Predictions of a model fitted to DFT for real and hypothetical materials (not first-principles results)

Task: estimate the ML-HSE06 result for the point defect Sn_In in orthorhombic In₄As₃P in No. 25 (remark: further charges may be stable).
Answer: E(1+/0) - E_VBM 0.64 eV

Q: What does ML-HSE06 give for the point defect Er_K in monoclinic KDyS₂ in No. 7 (remark: further charges may be stable; 4f levels left out)?
A: The E(1+/0) - E_VBM is 3.19 eV.

Task: estimate the ML-r2SCAN+rVV10 with HSE06 band edges result for the point defect As_Se in rhombohedral CuAlP₂Se₆ in No. 146 (remark: further charges may be stable).
Answer: E(1+/0) - E_VBM 0.43 eV

Q: What does ML-r2SCAN with HSE06 band edges give for Si on Cr's site in Li4CrSi5N10 in Cm (remark: further charges may be stable)?
A: The E(1+/0) - E_VBM is 0.45 eV.

Task: estimate the ML-DD-RSH-CAM result for the point defect K_Na in triclinic K₅Na₃Mo₄O₁₆ in No. 1 (remark: further charges may be stable).
Answer: E(1+/0) - E_VBM 2.64 eV

Q: What does ML-r2SCAN+rVV10 with HSE06 band edges give for a Ho dopant on an Ag site in thallium silver zinc sulfide TlAgZn14S16 in P3m1 (remark: further charges may be stable; 4f levels left out)?
A: The E(1+/0) - E_VBM is 1.52 eV.

Task: estimate the ML-HSE06 result for I on O's site in YBiO4 in P2/c (remark: further charges may be stable).
Answer: E(1+/0) - E_VBM 2.14 eV

Task: estimate the ML-HSE06 result for the point defect Al_Ca in cubic Ca₃Al₂Ti₃O₁₂ in No. 230 (remark: further charges may be stable).
Answer: E(1+/0) - E_VBM 4.64 eV

Q: What does ML-r2SCAN with HSE06 band edges give for Fe on Al's site in Ga3AlO6 in R-3 (remark: further charges may be stable)?
A: The E(1+/0) - E_VBM is 1.51 eV.

Task: estimate the ML-r2SCAN with HSE06 band edges result for the point defect P_Si in tetragonal Cu₂BeSiS₄ in No. 121 (remark: further charges may be stable).
Answer: E(1+/0) - E_VBM 1.21 eV

Task: estimate the ML-HSE06 result for the point defect Hᵢ in α-copper(I) tetrachloroaluminate (remark: further charges may be stable).
Answer: E(1+/0) - E_VBM 1.27 eV

Q: What does ML-HSE06 give for the point defect Vac_Ge in hexagonal Y₃AgGeSe₇ in No. 173 (remark: further charges may be stable)?
A: The E(1+/0) - E_VBM is 0.96 eV.

Q: What does ML-r2SCAN with HSE06 band edges give for the point defect Ce_Cd in cubic cadmium sulphide (CdS) in No. 225 (remark: further charges may be stable)?
A: The E(1+/0) - E_VBM is 1.22 eV.

Task: estimate the ML-HSE06 result for the point defect Br_S in hexagonal rubidium disulfide (Rb₂S₂) in No. 189 (remark: further charges may be stable).
Answer: E(1+/0) - E_VBM 0.77 eV

Task: estimate the ML-r2SCAN+rVV10 with HSE06 band edges result for the point defect C_Na in tetragonal BaNaSF in No. 129 (remark: further charges may be stable).
Answer: E(1+/0) - E_VBM 2.48 eV

Task: estimate the ML-DD-RSH-CAM result for the point defect Hᵢ in rhombohedral lithium niobite (LiNbO₂) in No. 160 (remark: further charges may be stable).
Answer: E(1+/0) - E_VBM 1.85 eV

Q: What does ML-HSE06 give for the point defect Cs_Se in monoclinic HgCd₂Se₃ in No. 9 (remark: further charges may be stable)?
A: The E(1+/0) - E_VBM is 0.91 eV.

Task: estimate the ML-r2SCAN with HSE06 band edges result for O on P's site in BeZnSi2P4 in I-4 (remark: further charges may be stable).
Answer: E(1+/0) - E_VBM 1.25 eV

Task: estimate the ML-HSE06 result for Te vacancy in Y6PoTe4N2O in R-3 (remark: further charges may be stable).
Answer: E(1+/0) - E_VBM 1.21 eV

Task: estimate the ML-r2SCAN with HSE06 band edges result for the point defect Mg_Cu in tetragonal Cu₂BeSiSe₄ in No. 121 (remark: further charges may be stable).
Answer: E(1+/0) - E_VBM 1.64 eV

Task: estimate the ML-DD-RSH-CAM result for P on Si's site in Zn2SiO4 in I-42d (remark: further charges may be stable).
Answer: E(1+/0) - E_VBM 6.80 eV

Q: What does ML-DD-RSH-CAM give for the point defect Liᵢ in rhombohedral zinc metatitanate (ZnTiO₃) in No. 148 (remark: further charges may be stable)?
A: The E(1+/0) - E_VBM is 4.71 eV.

Q: What does ML-HSE06 give for the point defect Hᵢ in monoclinic bismuth oxytelluride (Bi₂O₂Te) in No. 15 (remark: further charges may be stable)?
A: The E(1+/0) - E_VBM is 0.95 eV.

Task: estimate the ML-r2SCAN result for the point defect Al_Sn in tetragonal stannic oxide (SnO₂) in No. 136 (remark: further charges may be stable).
Answer: E(1+/0) - E_VBM 0.45 eV

Q: What does ML-HSE06 give for the point defect Cr_Gd in cubic Gd₃AlS₆ in No. 221 (remark: further charges may be stable)?
A: The E(1+/0) - E_VBM is 0.15 eV.

Task: estimate the ML-HSE06 result for the point defect Vac_O in cubic BaSr₂Ca₂ZnMo₂O₁₂ in No. 216 (remark: further charges may be stable).
Answer: E(1+/0) - E_VBM 3.44 eV

Q: What does ML-DD-RSH-CAM give for the point defect I_Se in rhombohedral molybdenum sulfide selenide (MoSeS) in No. 160 (remark: further charges may be stable)?
A: The E(1+/0) - E_VBM is 1.06 eV.

Q: What does ML-DD-RSH-CAM give for the point defect N_S in rhombohedral K₃GaS₃ in No. 160 (remark: further charges may be stable)?
A: The E(1+/0) - E_VBM is 1.74 eV.

Q: What does ML-HSE06 give for the point defect Cr_Hf in triclinic Lu₄Hf₃O₁₂ in No. 2 (remark: further charges may be stable)?
A: The E(1+/0) - E_VBM is 1.24 eV.

Q: What does ML-r2SCAN+rVV10 with HSE06 band edges give for S vacancy in LiScZrS4 in Imma (remark: further charges may be stable)?
A: The E(1+/0) - E_VBM is 1.98 eV.

Task: estimate the ML-r2SCAN with HSE06 band edges result for the point defect Hᵢ in orthorhombic Sn₃HfO₈ in No. 71 (remark: further charges may be stable).
Answer: E(1+/0) - E_VBM 3.40 eV

Task: estimate the ML-r2SCAN with HSE06 band edges result for Te on Y's site in YBiTe2S in P31c (remark: further charges may be stable).
Answer: E(1+/0) - E_VBM 0.61 eV